Compound  Symmetry  System  Functional  Lattice thermal conductivity in 100 nm grains [W/(m K)]
lutetium yttrium oxide Lu₇YO₁₂  I2₁2₁2₁  evaluated at temperature T = 300 K  ML-DFT-r2SCAN  5.1
AgMgGaTe3  Cm  at 300 K  ML-r²SCAN+rVV10  1.29